Machine-learning estimates, not calculations

[ML-predicted r2SCAN] Ge, 0 state of the Cd interstitial, diamond-cubic: energy barrier for diffusion (excluding formation) = 0.83 eV
[ML-r2SCAN] AlN (space group P63mc), interstitially diffusing Si, q = +2, wurtzite: migration energy = 1.36 eV